# Predictions of a model fitted to DFT for known or invented materials

ML-HSE06 run on Cu3Sc2GaO6 [#182] finished: estimated band gap Eg = 3.35 eV
ML-HSE06 run on NaTaSeS [#186] finished: estimated band gap Eg = 1.07 eV
ML-HSE06 run on Al2In11Sb4As9 [#19] finished: estimated band gap Eg = 0.65 eV
ML-HSE06 run on Sr2MnTiO6 [#123] finished: estimated band gap Eg = 1.84 eV
ML-evGW0 run on Sr7W4O19 [C2/m] finished: estimated band gap Eg = 4.84 eV
an ML model of an optimally tuned hybrid with spin-orbit coupling run on Ta9O21(AsO4) [#82] finished: estimated band gap Eg = 4.90 eV
ML-HSE06 run on monazite TbPO4 (remark: 4f levels left out) finished: estimated band gap Eg = 7.84 eV
ML-HSE06 run on HfMoS2 [#160] finished: estimated band gap Eg = 0.00 eV
ML-HSE06 run on RbBrSc2F6 [Pm] finished: estimated band gap Eg = 5.51 eV
ML-GW (G0W0 from r2SCAN) run on Na3USn2S6 [#12] finished: estimated band gap Eg = 1.76 eV
ML-GW (G0W0 from r2SCAN) run on ordered K0.5Rb0.5NaO [#123] finished: estimated band gap Eg = 3.84 eV
ML-HSE06 run on C12H9CdBr2O3 [#2] finished: estimated band gap Eg = 3.63 eV
ML-HSE06 run on NaEuMnH6 [F-43m] finished: estimated band gap Eg = 1.57 eV
ML-HSE06 run on MnSnGeO6 [#102] finished: estimated band gap Eg = 2.51 eV
ML-HSE06 run on Cu2Hg2SnSe5 [#18] finished: estimated band gap Eg = 0.25 eV
ML-HSE06 run on K5AgO4 [#12] finished: estimated band gap Eg = 2.66 eV
ML-HSE06 run on LiMgAlH6 [#125] finished: estimated band gap Eg = 4.01 eV
ML-HSE06 run on Cs5AuS12 [#4] finished: estimated band gap Eg = 2.21 eV
ML-HSE06 run on C11H10CrO3 [P21/m] finished: estimated band gap Eg = 4.16 eV
ML-DD-r2SCANH with spin-orbit coupling run on Li3CuTa4O12 [#1] finished: estimated band gap Eg = 3.02 eV
ML-HSE06 run on K2AgP [#62] finished: estimated band gap Eg = 1.87 eV
ML-HSE06 run on Al2VBO6 [#62] finished: estimated band gap Eg = 3.29 eV
ML-GW (G0W0 from r2SCAN) run on Cu4O8Se [#1] finished: estimated band gap Eg = 0.78 eV
ML-HSE06 run on Ag2USe3 [#12] finished: estimated band gap Eg = 1.72 eV
ML-DD-r2SCANH with spin-orbit coupling run on FrGaSiS4 [#14] finished: estimated band gap Eg = 5.23 eV
ML-HSE06 with spin-orbit coupling run on Sc6CSe5S5 [Pmmn] finished: estimated band gap Eg = 1.44 eV
ML-HSE06 run on Li3UF6 [C2/m] finished: estimated band gap Eg = 2.81 eV
ML-HSE06 run on In3Ir5S12 [#122] finished: estimated band gap Eg = 1.62 eV
ML-HSE06+D3 run on Pb2Bi2H5 [P-3m1] finished: estimated band gap Eg = 0.00 eV
ML-HSE06 run on Ba3BN3 [#51] finished: estimated band gap Eg = 1.59 eV
ML-G0W0 with spin-orbit coupling run on Mg2CrSbTe2 [#186] finished: estimated band gap Eg = 0.76 eV
ML-HSE06 run on VBi6SbO14 [#14] finished: estimated band gap Eg = 3.42 eV